Surrogate-model predictions

Re(10-11) (P63/mmc) deposited on C(0001) (P63/mmc) by ML-estimated r²SCAN+rVV10 -> W_sep 0.99 J/m^2
Fd-3m Pd13Te3(111) on P6/mmm ScB2(0001) by ML-estimated r²SCAN+rVV10 -> W_sep 4.27 J/m^2
ThTe(110) (Pm-3m) deposited on PbTiO3(100) (P4mm) by ML-estimated r²SCAN+rVV10 (remark: this method failed a lab check: work of separation) -> W_sep 2.5 J/m^2
SrHg(100) (Pm-3m) deposited on TiGe2(111) (Fddd) by ML-estimated r²SCAN+rVV10 -> W_sep 1.93 J/m^2
TiAl(101) on VSi-ended V3Si(001) (A15 structure) by ML-estimated r²SCAN+rVV10 (remark: this method has passed no lab check, and failed one on pairs that react) -> W_sep 4.18 J/m^2
Pm-3m Pd3Sn(111) on R-3 ZnSnF6(01-12) by ML-estimated r²SCAN+rVV10 (remark: this method failed a lab check: work of separation) -> W_sep 0.39 J/m^2
LaRh(010) (Cmcm) deposited on Ti2N(110) (P42/mnm) by ML-estimated r²SCAN+rVV10 -> W_sep 2.42 J/m^2
Ni2Si(100) covered by La(111) by ML-estimated r²SCAN+rVV10 (remark: this method has passed no lab check, and failed one on pairs that react) -> W_sep 3.19 J/m^2
Nb5Se4(110) (I4/m) deposited on Cs2PtCl6(100) (Fm-3m) by ML-estimated r²SCAN+rVV10 (remark: this method failed a lab check: work of separation) -> W_sep 0.35 J/m^2
Cmcm CaPtO3(011) on P63/mmc K3Sb(10-11) by ML-estimated r²SCAN+rVV10 -> W_sep 1.35 J/m^2
CoAl2O4(100) (Fd-3m) deposited on CdS(100) (F-43m) by ML-estimated r²SCAN+rVV10 -> W_sep 2.07 J/m^2
P42/n Zr3Si(110) on I41md NbAs(103) by ML-estimated r²SCAN+rVV10 -> W_sep 3.41 J/m^2
IrP3(100) (Im-3) deposited on AgBr(100) (Fm-3m) by ML-estimated r²SCAN+rVV10 -> W_sep 0.68 J/m^2
NiGe(001) (Pnma) deposited on YGa2(10-11) (P6/mmm) by ML-estimated r²SCAN+rVV10 -> W_sep 2.24 J/m^2
Sn(110) (I41/amd) deposited on Dy2O3(110) (Ia-3) by ML-estimated r²SCAN+rVV10 (remark: this method failed a lab check: work of separation) -> W_sep 0.88 J/m^2
NbAs(101) (I41md) deposited on V(110) (Im-3m) by ML-estimated r²SCAN+rVV10 -> W_sep 4.05 J/m^2
Nb3Au(100) (Pm-3n) deposited on FeNi3(110) (Pm-3m) by ML-estimated r²SCAN+rVV10 -> W_sep 4.53 J/m^2
Cu3Al(021) (Pmmn) deposited on C(0001) (P63/mmc) by ML-estimated r²SCAN+rVV10 -> W_sep 0.37 J/m^2
P-421c Pd4S(110) on P-3m1 Ti2O(01-11) by ML-estimated r²SCAN+rVV10 -> W_sep 3.77 J/m^2
LiCl(100) (Fm-3m) deposited on CdS(110) (F-43m) by ML-estimated r²SCAN+rVV10 -> W_sep 0.25 J/m^2
SrTiO3(100) (Pm-3m) deposited on BaCu2O2(001) (I41/amd) by ML-estimated r²SCAN+rVV10 -> W_sep 2.58 J/m^2
Au(110) (Fm-3m) deposited on NbSi2(0001) (P6222) by ML-estimated r²SCAN+rVV10 -> W_sep 2.99 J/m^2
NiSi(111) (Pnma) deposited on Ni(100) (Fm-3m) by ML-estimated r²SCAN+rVV10 -> W_sep 4.8 J/m^2
CaH2(001) (Pnma) deposited on CaZn2P2(0001) (P-3m1) by ML-estimated r²SCAN+rVV10 -> W_sep 0.97 J/m^2